Compound, Symmetry, Method, Result
AgCd2BiSe2S2, Cm, ML-r2SCAN+rVV10 and r2SCAN, maximum shear piezoelectric coefficient d 33.4 pC/N
Ni5P6TeO24, R3, ML-r2SCAN+U shifted to the HSE06 gap, n(589 nm) 1.36
ZnLi2SrSi, Pmc2_1, ML-DFT-r2SCAN, solar absorptance of an opaque sample 52.9 %
Sn3Tl5Sr2Cs5Se15, P2_1/m, ML-DFT-HSE06, predicted min. direct gap 1.52 eV